Estimates from a network trained on simulations for real and hypothetical materials (not first-principles results)

When GaSe(0001) (P6_3/mmc) covered by NiSb(10-10) (P6_3/mmc) is calculated with ML-r²SCAN+rVV10 with HSE06 band edges (remark: this method failed a lab check), the p-type Schottky barrier is 0.8 eV.
When Pbcn W2C(101) on C2/m CuNbO3(110) is calculated with ML-r²SCAN+rVV10 with HSE06 band edges (remark: this method failed a lab check), the p-type Schottky barrier is 1.7 eV.